Output of a DFT surrogate for known or invented materials (not simulated directly):

Q: What does ML-DFT-PBEsol give for Er4ZnS2 (Cmcm)?
A: The phonon-limited resistivity at 300 K is 82 μΩ cm.

Task: estimate the ML-DFT-r2SCAN result for hexagonal TmCd2 (P6/mmm).
Answer: phonon-limited resistivity at 300 K 22.2 μΩ cm

Q: What does ML-DFT-PBEsol give for tetragonal V2O(AsO4) (I41/amd)?
A: The phonon-limited resistivity at 300 K is 104 μΩ cm.

Q: What does ML-DFT-r2SCAN give for orthorhombic ZrNbGa4 (Pmmm)?
A: The phonon-limited resistivity at 300 K is 23.9 μΩ cm.

Task: estimate the ML-DFT-r2SCAN result for orthorhombic ZrFe3Si2 (Pmmn).
Answer: phonon-limited resistivity at 300 K 65 μΩ cm

Q: What does ML-DFT-PBEsol give for trigonal Ca4Zn8Ge7SbN8 (P-3m1)?
A: The phonon-limited resistivity at 300 K is 38.0 μΩ cm.

Task: estimate the ML-DFT-r2SCAN result for tetragonal La4Sc3Te (I4/mmm).
Answer: phonon-limited resistivity at 300 K 132 μΩ cm

Q: What does ML-DFT-r2SCAN give for hexagonal YNb4Se8 (P63/mmc)?
A: The phonon-limited resistivity at 300 K is 159 μΩ cm.

Task: estimate the ML-DFT-r2SCAN result for rhombohedral Pm4Te3 (R-3m).
Answer: phonon-limited resistivity at 300 K 74 μΩ cm

Task: estimate the ML-DFT-r2SCAN result for monoclinic BaAgAuBi2 (P21/m).
Answer: phonon-limited resistivity at 300 K 39.5 μΩ cm

Task: estimate the ML-DFT-r2SCAN result for cubic SrPt2B (I23).
Answer: phonon-limited resistivity at 300 K 33.3 μΩ cm

Q: What does ML-DFT-r2SCAN give for monoclinic YScC (C2/m)?
A: The phonon-limited resistivity at 300 K is 41.7 μΩ cm.

Task: estimate the ML-DFT-r2SCAN result for orthorhombic Mg10Ga5Co6Rh9 (Cmmm).
Answer: phonon-limited resistivity at 300 K 17.2 μΩ cm

Task: estimate the ML-DFT-r2SCAN result for monoclinic Y6Sc2TlC4 (C2/m).
Answer: phonon-limited resistivity at 300 K 99 μΩ cm

Q: What does ML-DFT-r2SCAN give for Cu2AuBe2 (I4/mmm)?
A: The phonon-limited resistivity at 300 K is 5.9 μΩ cm.

Q: What does ML-DFT-PBEsol give for Gd2VRuO6 (Fmmm)?
A: The phonon-limited resistivity at 300 K is 75 μΩ cm.

Q: What does ML-DFT-r2SCAN give for ScMo2Rh3 (I4/mmm)?
A: The phonon-limited resistivity at 300 K is 20.9 μΩ cm.

Q: What does ML-DFT-r2SCAN give for Ni2Cu7 (P-31m)?
A: The phonon-limited resistivity at 300 K is 2.93 μΩ cm.

Task: estimate the ML-DFT-r2SCAN result for La3Zr2Sc4Ga3 (Pm-3m).
Answer: phonon-limited resistivity at 300 K 119 μΩ cm

Q: What does ML-DFT-r2SCAN give for monoclinic Sr2AlCo2N2 (Pm)?
A: The phonon-limited resistivity at 300 K is 33.0 μΩ cm.

Q: What does ML-DFT-r2SCAN give for orthorhombic Zr12Sb2Te8P3 (Cmmm)?
A: The phonon-limited resistivity at 300 K is 85 μΩ cm.

Task: estimate the ML-DFT-PBEsol result for tetragonal Ti2MnCu (P4/mmm).
Answer: phonon-limited resistivity at 300 K 26.4 μΩ cm

Task: estimate the ML-DFT-r2SCAN result for trigonal NaHf6N7 (P-3m1).
Answer: phonon-limited resistivity at 300 K 38.9 μΩ cm

Task: estimate the ML-DFT-r2SCAN result for orthorhombic Rb3In4Si2Au3 (Cmcm).
Answer: phonon-limited resistivity at 300 K 71 μΩ cm